Formula  Symmetry  Case  Functional  Remark  Acceptor ionization energy (0/−1) [eV]
TaDyO4  I41/amd, no. 141  native Ta interstitial  ML-r2SCAN with HSE06 band edges  further charges may be stable; 4f levels left out  5.11
Ti3Ba4Se10  Fmm2, no. 42  Ti-site Al  ML-HSE06  further charges may be stable  0.12
Al2Te3  I41md, no. 109  Al-site Si  ML-r2SCAN+rVV10 with HSE06 band edges  further charges may be stable  1.55
PbMg2O4  P4122, no. 91  O-site N  ML-HSE06  further charges may be stable  2.09
Sc2Se3O10  P21/c, no. 14  O-site In  ML-HSE06  further charges may be stable  3.72
Sn3O4  P42/mbc, no. 135  vacancy on the O sublattice  ML-HSE06  further charges may be stable  2.09
AlGa2Fe  P42nm, no. 102  vacancy on the Al sublattice  ML-HSE06  further charges may be stable  0.34
ZrCaO3  Pnma, no. 62  Zr-site Nb  ML-DD-RSH-CAM  further charges may be stable  5.65
MgFrP  P4/nmm, no. 129  P-site C  ML-HSE06  further charges may be stable  1.13
Sr6SeS5  C2/m, no. 12  Sr-site Li  ML-r2SCAN+rVV10 with HSE06 band edges  further charges may be stable  0.62
HgCa3O4  Cmmm, no. 65  O-site P  ML-r2SCAN with HSE06 band edges  further charges may be stable  1.86
YF3  Pnma, no. 62  Y-site Mg  ML-r2SCAN with HSE06 band edges  further charges may be stable  2.64
GaCr3S6  I41/amd  Ga on S's site  ML-HSE06  further charges may be stable  1.51
MgBa2Si2O7  P-421m, no. 113  O-site N  ML-DD-RSH-CAM  further charges may be stable  4.22
AlInP2  I-42d, no. 122  P-site Se  ML-HSE06  further charges may be stable  2.42
HfO2  Pbca  La on Hf's site  ML-HSE06  further charges may be stable  0.67